Machine-learning estimates, not calculations

At the ML-r2SCAN+rVV10 level, the pentaniobium trisilicide (101) (I4/mcm)/YPt2 (110) (Fd-3m) interface shows an ideal work of separation of 3.58 J m-2. At the ML-r2SCAN+rVV10 level, the MgAg (100) (Pm-3m)/magnesium ditelluride (100) (Pa-3) interface (remark: this method failed a lab check: work of separation) shows an ideal work of separation of 1.49 J m-2. According to ML-r2SCAN+rVV10, the yttrium dihydride (111) (Fm-3m)/aluminum (100) (Fm-3m) interface has an ideal work of separation of 1.51 J m-2. At the ML-r2SCAN+rVV10 level, the YGe3 (010) (Cmcm)/strontium orthotitanate (001) (I4/mmm) interface (remark: this method failed a lab check: work of separation) shows an ideal work of separation of 2.21 J m-2.